Estimates for ideal, clean interfaces

With ML-predicted r²SCAN+rVV10, we obtain for the D022 NbGa₃ (101)/orthorhombic YAlO₃ (110) interface (remark: this method failed a lab check: work of separation) a W_sep of 1.06 J m-2.